Approximate values: calculated results with some random noise added.

We report the approximate r2SCAN+rVV10 with HSE06 band edges CBM of the top layer relative to the bottom layer for a vertical BiITe/BiI3 heterostructure of monolayers as about -0.28 eV.
When a vertical MoS2/HfSe2 heterostructure of monolayers is treated with approximate r2SCAN+rVV10 with HSE06 band edges, the CBM of the top layer relative to the bottom layer is about 0.52 eV.
Modelling GeI2 on PdS2 with approximate r2SCAN+rVV10 with HSE06 band edges, one finds that the CBM of the top layer relative to the bottom layer is about 0.7 eV.
For the CBM of the top layer relative to the bottom layer for a vertical WS2/SnSb2Te4 heterostructure of monolayers, the approximate r2SCAN+rVV10 with HSE06 band edges value is 1.21 eV.
Next is GeH on PtTeSe, where approximate r2SCAN+rVV10 with HSE06 band edges puts the CBM of the top layer relative to the bottom layer at 1.24 eV.
The table lists the approximate r2SCAN+rVV10 with HSE06 band edges CBM of the top layer relative to the bottom layer for SnS2 on Bi2Te2Se as about 0.0 eV.
Going by approximate r2SCAN+rVV10 with HSE06 band edges, the CBM of the top layer relative to the bottom layer for PtSTe on MoSTe should be -0.33 eV.
Property: CBM of the top layer relative to the bottom layer; system: a vertical PtS2/PtSe2 heterostructure of monolayers; approximate r2SCAN+rVV10 with HSE06 band edges value: about -0.2 eV.
System: a vertical ZrSe2/HfNBr heterostructure of monolayers; functional: approximate r2SCAN+rVV10 with HSE06 band edges; CBM of the top layer relative to the bottom layer: about -1.37 eV.
The approximate r2SCAN+rVV10 with HSE06 band edges functional places the CBM of the top layer relative to the bottom layer for a vertical In2Se3-tet/GaSe heterostructure of monolayers at about -0.45 eV.
Density functional theory with approximate r2SCAN+rVV10 with HSE06 band edges puts the CBM of the top layer relative to the bottom layer for a vertical LaOBr/GeBi2Te4 heterostructure of monolayers at about 2.44 eV.
The approximate r2SCAN+rVV10 with HSE06 band edges data give the CBM of the top layer relative to the bottom layer for a vertical ZrNCl/BiClTe heterostructure of monolayers as 0.12 eV.
For the CBM of the top layer relative to the bottom layer for a vertical MoSi2N4/GaS heterostructure of monolayers, the approximate r2SCAN+rVV10 with HSE06 band edges value is about -0.1 eV.
